Values estimated by a neural network for possibly hypothetical materials.

[ML-r2SCAN] Ba42Ca8Ni7Ag2Pd8 (P2/m, no. 10): spin polarisation of current = -4 %
[ML-r2SCAN] Br2LaNi (Cmcm): spin polarisation of current = -16 %
[ML-r2SCAN] Mn4Cu7Bi2IrRh2 (Pm-3m, no. 221): spin polarisation of current = 32 %
[ML-r²SCAN+rVV10] Eu2Sc3Ge4 (P2_1/c, no. 14): spin polarisation of current = 29 %
[ML-r2SCAN] MnIr3 (P6_3/mmc, no. 194): spin polarisation of current = 4 %
[ML-r2SCAN] Mg10Zn2NiBi8Pd2 (R3m): spin polarisation of current = 13 %
[ML-r2SCAN] Ti2Nb3V30Au5 (Pm-3, no. 200): spin polarisation of current = -5 %
[ML-r2SCAN] TaMnRu5Rh12 (P-4m2, no. 115): spin polarisation of current = -2 %
[ML-r2SCAN] GdRu2 (Fd-3m, no. 227): spin polarisation of current = -9 %
[ML-r2SCAN] Fe2Ir6Al (Fmmm, no. 69): spin polarisation of current = 5 %
[ML-r2SCAN] K2La6Mn2PtN9 (I-4m2, no. 119): spin polarisation of current = 68 %
[ML-r2SCAN] Ba6ScAlNiRh2 (P-43m, no. 215): spin polarisation of current = -4 %
[ML-r2SCAN] Ba8Al2Fe2CuPt2 (Cmmm): spin polarisation of current = 10 %
[ML-r2SCAN] La3Zn3Co15Pt (Ibca, no. 73): spin polarisation of current = 67 %
[ML-r2SCAN] La6Ir3Ga (P2_1/m, no. 11): spin polarisation of current = 1 %
[ML-r2SCAN] Sc4MnC4 (I4/m): spin polarisation of current = 1 %